Machine-learning estimates for known or invented materials

[ML-r2SCAN+rVV10] Ag2MgGeTe4 (I-42m, tetragonal): energy separation between the two highest valence bands = 0.003 eV